Estimated by a model fitted to DFT

Cu migration by the interstitial mechanism in HfZrO4 (Pc) (ordered ferroelectric, charge +2) was studied in ML-estimated r2SCAN, where its migration barrier equals 1.72 eV.
The complex formed by a Sc dopant on an Al site and a Li dopant on an Al site in theta-Al2O3 was studied in ML-estimated HSE06 (remark: shallow levels aren't counted), where its (0/−) acceptor level above the valence band equals 1.16 eV.
Within estimated HSE06, the complex formed by Li in an interstitial position and a F dopant on a C site in 4H-CSi is found to have an Eb (EF = Ev + Eg/2, isolated defects minus complex) of 0.57 eV.
Within estimated HSE06, the complex formed by a Mg dopant on a Zr site and a Fe dopant on a Zr site in monoclinic O2Zr (P2_1/c) (remark: shallow levels aren't counted) is found to have a (3−/4−) transition level above the valence band of 3.76 eV.
Diffusion of C-site Mn via C vacancies in diamond-cubic C (singly negative) was studied in ML-HSE06, where its migration barrier equals 7.95 eV.
Pd interstitial migration in GaN (triply positive) was studied in ML-estimated HSE06, where its migration barrier equals 1.3 eV.
Within ML-predicted r2SCAN, N interstitial migration in cuprite Cu2O (singly negative) is found to have a migration barrier of 0.8 eV.
Within ML-estimated HSE06, the complex formed by Ni in an interstitial position and a Ba dopant on a Hf site in monoclinic HfO2 (P2_1/c) is found to have an Eb ((Ba_Hf-Ni_i)^{×} formed from Ba_Hf′′ + Ni_i^{••}, isolated defects minus complex) of 1.47 eV.
Within ML-predicted r2SCAN, C interstitial migration in zircon-type O4SiZr (net charge 0) is found to have a migration barrier of 1.76 eV.
Interstitial C next to interstitial vanadium (V, which isn't a vacancy) in diamond-cubic Ge (Fd-3m) was studied in estimated HSE06 (remark: shallow levels aren't counted), where its (+/0) donor level above the valence band equals 0.49 eV.
The complex formed by a Mo dopant on an Al site and an Al-on-N antisite in AlN was studied in ML-HSE06, where its Eb ((Al_N-Mo_Al)^{•} formed from Al_N^{×} + Mo_Al^{•}, isolated defects minus complex) equals 2.67 eV.
Within ML-HSE06, Sc on Ga's site next to Sn on In's site in InGaZnO4 (P2/m) (an ordered alloy) is found to have an Eb ((Sc_Ga-Sn_In)^{•} formed from Sc_Ga^{×} + Sn_In^{•}, isolated defects minus complex) of 0.02 eV.
Diffusion of Ti-site B via Ti vacancies in C54 Si2Ti was studied in surrogate r2SCAN, where its migration barrier equals 3.18 eV.
The complex formed by a substitutional Au impurity and a substitutional Al impurity in Si was studied in ML-HSE06 (remark: shallow levels aren't counted), where its (−/2−) double acceptor level above the valence band equals 1.09 eV.
Within ML-estimated r2SCAN, diffusion of Si-site Mo via Si vacancies in fluorite-type NiSi2 is found to have a migration barrier of 1.92 eV.
The complex formed by a Re dopant on a Ga site and a P dopant on an As site in AsGa was studied in estimated HSE06 (remark: shallow levels aren't counted), where its (2+/+) double donor level below the conduction band equals 1.19 eV.
Within ML-r2SCAN, diffusion of In-site Fe via In vacancies in bixbyite In2O3 (doubly positive) is found to have a migration barrier of 2.69 eV.
Within ML-HSE06, the complex formed by a P dopant on a Hf site and an In dopant on a Si site in zircon-type HfO4Si is found to have an Eb ((In_Si-P_Hf)′′′′ formed from In_Si′ + P_Hf′′′, isolated defects minus complex) of -0.29 eV.
Hf interstitial migration in bixbyite O3Y2 (net charge +4) was studied in surrogate HSE06, where its migration barrier equals 1.98 eV.
Within ML-estimated HSE06, As on O's site next to In on Ga's site in beta-Ga2O3 (C2/m) is found to have an Eb ((As_O-In_Ga)^{•} formed from As_O^{•} + In_Ga^{×}, isolated defects minus complex) of -0.01 eV.
Within surrogate HSE06, the complex formed by Cu in an interstitial position and a Si-site vacancy in low quartz (O2Si) is found to have an Eb (p-type limit, EF = Ev, isolated defects minus complex) of 1.34 eV.
Within ML-predicted r2SCAN, Zr interstitial migration in InP (doubly positive) is found to have a migration barrier of 1.45 eV.
Within ML-estimated HSE06, the complex formed by an Al dopant on a Si site and an Al dopant on a Si site in β-N4Si3 is found to have an Eb (neutral defects, isolated defects minus complex) of 0.31 eV.
The complex formed by a Te dopant on a P site and a Ta dopant on a Ga site in GaP was studied in ML-HSE06, where its Eb (EF = Ev + Eg/2, isolated defects minus complex) equals 0.22 eV.
Within ML-estimated HSE06, the complex formed by H in an interstitial position and a Te dopant on an O site in rutile GeO2 (remark: shallow levels aren't counted) is found to have a (3+/+) transition level above the valence band of 0.92 eV.
Within surrogate HSE06, diffusion of Zn-site Sn via Zn vacancies in OZn (doubly negative) is found to have a migration barrier of 1.34 eV.
Within ML-estimated HSE06, Ge on Sn's site next to Ge on Sn's site in rutile SnO2 (P42/mnm) (remark: shallow levels aren't counted) is found to have a (+/0) donor level above the valence band of 0.52 eV.
Within ML-r2SCAN, Sr interstitial migration in zinc-blende AsB (doubly positive) is found to have a migration barrier of 1.85 eV.